# Neural-network predictions for real and hypothetical materials

Task: estimate the ML model of the study of a defect (r2SCAN, against HSE06's band edges) result for Nb on W's site in WN2 (P6422) (remark: further charges may be stable).
Answer: ΔE_f of the defect at midgap under optimal growth conditions for its formation 1.56 eV

Task: estimate the ML-r2SCAN with HSE06 band edges result for a germanium vacancy defect in BaBe₃Si₉Ge₂As₈ (Cmce, No. 64) (growth conditions most conducive to defect formation) (remark: further charges may be stable).
Answer: formation energy (E_F = E_g/2) 1.96 eV

Task: estimate the ML-r2SCAN with HSE06 band edges result for Ca vacancy in Ca3Al2N4 (C2/c) (in the growth that favours it most) (remark: further charges may be stable).
Answer: formation energy (E_F = E_g/2) 1.39 eV

Q: What does ML-r2SCAN+rVV10 with HSE06 band edges give for tungsten incorporated on the zirconium sublattice in ordered ZrSe₀.₅S₁.₅ (C2/m, No. 12) (growth conditions most conducive to defect formation) (remark: further charges may be stable)?
A: The formation energy (E_F = E_g/2) is 0.83 eV.

Q: What does an ML model of the study of a defect (r2SCAN+rVV10, against HSE06's band edges) give for a silver interstitial in BaSn₂S₃ (P2₁/m, No. 11) (remark: further charges may be stable)?
A: The ΔE_f of the defect at midgap under optimal growth conditions for its formation is 0.91 eV.

Q: What does ML-r2SCAN with HSE06 band edges give for an oxygen vacancy defect in MoO₃ (Pbcn, No. 60) (growth conditions most conducive to defect formation) (remark: further charges may be stable)?
A: The formation energy (E_F = E_g/2) is -0.65 eV.

Q: What does ML-r2SCAN with HSE06 band edges give for interstitial K in KHoO2 (R-3m) (in the growth that favours it most) (remark: further charges may be stable)?
A: The formation energy (E_F = E_g/2) is 3.14 eV.

Task: estimate the ML-r2SCAN with HSE06 band edges result for a selenium vacancy defect in Si₃Ag₆Sn₈Se₉S₁₆ (P-3, No. 147) (growth conditions most conducive to defect formation) (remark: further charges may be stable).
Answer: formation energy (E_F = E_g/2) 0.93 eV